Neural-network predictions for known or invented materials:

[ML-r2SCAN+rVV10] Y8MgCd3Se16 [P-4m2], at 300 K: isotopically pure lattice thermal conductivity = 3.8 W/(m K)
[ML-r²SCAN] Ni2TiO4 [Pmn21], temperature: 300: mean lattice thermal conductivity with one isotope of each element at 300 K by the Boltzmann equation in r2SCAN = 9.5 W/(m K)
[ML-r²SCAN] Al₂TeS₂ [I4₁md, no. 109]: mean lattice thermal conductivity with one isotope of each element at 300 K by the Boltzmann equation in r2SCAN = 5.4 W/(m K)
[ML-r²SCAN] Cu₂Ga₂TeS₃ [C2, no. 5]: mean lattice thermal conductivity with one isotope of each element at 300 K by the Boltzmann equation in r2SCAN = 7.7 W/(m K)
[ML-r²SCAN] Zn₂Si₂As₃P [C2, no. 5], for T = 300 K: isotopically pure lattice thermal conductivity = 21.6 W/(m K)
[ML-r²SCAN] AcAl3N4 [P-43m], at 300 K: isotopically pure lattice thermal conductivity = 17.8 W/(m K)
[ML-r²SCAN] LiBS₂ [I4̄2d, no. 122], for T = 300 K: isotopically pure lattice thermal conductivity = 16.4 W/(m K)
[ML-r²SCAN] thulium copper chromium oxide (TmCuCr₂O₈) [Cc, no. 9]: mean lattice thermal conductivity with one isotope of each element at 300 K by the Boltzmann equation in r2SCAN = 1.94 W/(m K)
[ML-r²SCAN] calcium magnesium manganese phosphide (CaMg₇MnP₆) [P3m1, no. 156], for T = 300 K: isotopically pure lattice thermal conductivity = 2.65 W/(m K)
[ML-r2SCAN+U] MnSiO₃ [C2/c, no. 15], for T = 300 K: isotopically pure lattice thermal conductivity = 3.5 W/(m K)
[ML-r²SCAN] cesium iron zinc telluride (CsFeZnTe₃) [Cmcm, no. 63]: mean lattice thermal conductivity with one isotope of each element at 300 K by the Boltzmann equation in r2SCAN = 0.80 W/(m K)
[ML-r2SCAN+rVV10] thallium copper scandium sulfide (TlCuSc₂S₄) [P2/m, no. 10], for T = 300 K: isotopically pure lattice thermal conductivity = 1.40 W/(m K)
[ML-r²SCAN] Sr₇Zr(GaO₃)₆ [R3̄, no. 148], for T = 300 K: isotopically pure lattice thermal conductivity = 1.16 W/(m K)
[ML-r2SCAN+rVV10] calcium zirconium selenide (Ca₂ZrSe₄) [Pbam, no. 55], for T = 300 K: isotopically pure lattice thermal conductivity = 1.80 W/(m K)
[ML-r²SCAN] radium scandium oxide (Ra₅Sc₆O₁₄) [P2₁/c, no. 14], for T = 300 K: isotopically pure lattice thermal conductivity = 1.41 W/(m K)
[ML-r²SCAN] magnesium cadmium zinc oxide (MgCdZnO₃) [P2₁, no. 4], for T = 300 K: isotopically pure lattice thermal conductivity = 11.5 W/(m K)
[ML-r²SCAN] C₁₄H₁₈Br₂I₂N₂ [Pm, no. 6], temperature: 300: mean lattice thermal conductivity with one isotope of each element at 300 K by the Boltzmann equation in r2SCAN = 0.97 W/(m K)
[ML-r²SCAN] K₄AtO₅ [I4, no. 79], for T = 300 K: isotopically pure lattice thermal conductivity = 1.17 W/(m K)
[ML-r²SCAN] Na9Ag5SnGeS10 [P-1], at 300 K: isotopically pure lattice thermal conductivity = 0.49 W/(m K)
[ML-r²SCAN] Ca₃Al₅AsF₂₄ [Cmmm, no. 65], for T = 300 K: isotopically pure lattice thermal conductivity = 2.47 W/(m K)
[ML-r²SCAN] Mg₁₃Se₇S₆ [R3̄, no. 148], for T = 300 K: isotopically pure lattice thermal conductivity = 3.14 W/(m K)
[ML-r2SCAN+U+rVV10] iron bromide (FeBr₃) [R3̄, no. 148], for T = 300 K: isotopically pure lattice thermal conductivity = 2.16 W/(m K)
[ML-r²SCAN] Sr6FeN5 [P63/mcm], at 300 K: isotopically pure lattice thermal conductivity = 2.81 W/(m K)
[ML-r²SCAN] magnesium hafnium oxide (Mg₂HfO₄) [C2/m, no. 12], for T = 300 K: isotopically pure lattice thermal conductivity = 13.6 W/(m K)
[ML-r2SCAN+U] BaFeC(PO4)3 [R3c], at 300 K: isotopically pure lattice thermal conductivity = 1.43 W/(m K)
[ML-r²SCAN] BaMg4O5 [P-62m], temperature: 300: mean lattice thermal conductivity with one isotope of each element at 300 K by the Boltzmann equation in r2SCAN = 6.2 W/(m K)
[ML-r2SCAN+rVV10] beryllium sulfide (BeS) [F4̄3m, no. 216], temperature: 300: mean lattice thermal conductivity with one isotope of each element at 300 K by the Boltzmann equation in r2SCAN = 186 W/(m K)
[ML-r²SCAN] lanthanum scandium nitride (LaScN₂) [Fm3̄m, no. 225], for T = 300 K: isotopically pure lattice thermal conductivity = 3.4 W/(m K)
[ML-r2SCAN+rVV10] SnGe₆Te₇ [R3, no. 146], temperature: 300: mean lattice thermal conductivity with one isotope of each element at 300 K by the Boltzmann equation in r2SCAN = 1.81 W/(m K)
[ML-r²SCAN] manganese mercury telluride (Mn₂HgTe₃) [Imm2, no. 44], temperature: 300: mean lattice thermal conductivity with one isotope of each element at 300 K by the Boltzmann equation in r2SCAN = 1.53 W/(m K)
[ML-r2SCAN+U] Sc₂Zn₃Ni₂PtO₈ [P3̄, no. 147], for T = 300 K: isotopically pure lattice thermal conductivity = 12.2 W/(m K)
[ML-r2SCAN+rVV10] Si2HC [Amm2]: mean lattice thermal conductivity with one isotope of each element at 300 K by the Boltzmann equation in r2SCAN = 46 W/(m K)